Estimates from a network trained on simulations for real and hypothetical materials

YZr3Mn4Sb4 (Pnnm)
functional: ML-r2SCAN
mean ε2 over 800–2500 nm (interband only, no Drude term): 30.3

MgGe4V8O16F8 (P1, No. 1)
functional: ML-r2SCAN+U
maximum local spin magnetic moment μ_spin within a sphere: 1.86 μ_B

Y3Bi5O12 (I-43m, No. 217)
functional: ML-r2SCAN and HSE06
magnitude of the hydrostatic piezoelectric coefficient dh: 0.00 pC/N

Yb4V2Ge5Ir2Ru (P2/m, No. 10)
functional: ML-r2SCAN
max. plasma freq.: 2.11 eV

RuAs2(101) covered by LaYO3(110)
functional: ML-r2SCAN+rVV10
interface dipole barrier: -2.49 eV

Li2DyPuO6 (R3, No. 146)
functional: ML-r2SCAN shifted to the HSE06 gap with spin–orbit coupling
lowest photon energy with direct absorption coefficient α_dir ≥ 10 μm⁻¹: 3.33 eV

Ga(BF4)2 (C2/c), at 300 K
functional: ML-r2SCAN+U
90% thermal conductivity accumulation frequency: 326 cm^-1

Mg3NiZn2 (P4/mmm, No. 123)
functional: ML-r2SCAN
elastic stiffness C66: 64.0 GPa

Ge7RuO16 (C2/m, No. 12)
functional: ML-r2SCANh
net spin moment: 0.000 μ_B/atom

TiPd8Cu2 (C2/m, No. 12)
functional: ML-r2SCAN
plasmonic figure of merit −ε′/ε″ at 633 nm: 0.40

Sr3Zn2Al4 (C2/m, No. 12)
functional: ML-r2SCAN
absorptive part of the interband relative permittivity at 3 eV: 11.7

Zr2MoGe (P42/mmc, No. 131)
functional: ML-r2SCAN
elastic stiffness C13: 99 GPa

Pd(111) on a CoSi2(111) substrate
functional: ML-r2SCAN+rVV10
interface distance d_int: 1.81 Å

SrPtAl (P4/nmm, No. 129)
functional: ML-r2SCAN+rVV10
bare Drude plasma energy: 5.07 eV

Ca4LaIn2Ge3Rh2 (R-3m, No. 166)
functional: ML-r2SCAN
N(EF): 0.483 per eV per atom

K2Te(111) covered by WSi2(001), fit 2
functional: ML-r2SCAN+rVV10
shortest interatomic distance across the interface: 3.02 Å